Machine-learning estimates, not calculations

tetragonal TiSb2(101) covered by hexagonal Co(0001) by ML-estimated r2SCAN+rVV10 -> work of separation per unit area 2.87 J m-2
Im-3m W(110) on Fm-3m ZrB12(100) by ML-estimated r2SCAN+rVV10 -> work of separation per unit area 5.08 J m-2
Ni(111) on a scheelite-type LiYF4(112) substrate by ML-estimated r2SCAN+rVV10 (remark: this method failed a lab check: a work of adhesion's change between two substrates) -> interface separation energy 0.59 J m-2
monoclinic Ni3Sn4(100) covered by C40 NbGe2(10-11) by ML-estimated r2SCAN+rVV10 -> work of separation per unit area 2.64 J m-2
monoclinic TaSb2(001) covered by C15 LuIr2(100) by ML-estimated r2SCAN+rVV10 -> work of separation per unit area 4 J m-2
Al3Sc(111) on ZrN(001) (rock salt structure) by ML-estimated r2SCAN+rVV10 (remark: this method has passed no lab check, and failed one on pairs that react) -> interface separation energy 1.83 J m-2
hexagonal Nb4AlC3(0001) covered by orthorhombic CoGe2(201) by ML-estimated r2SCAN+rVV10 -> work of separation per unit area 4.21 J m-2
cubic Cu3Au(100) covered by hexagonal TaSi2(10-11) by ML-estimated r2SCAN+rVV10 -> work of separation per unit area 3.41 J m-2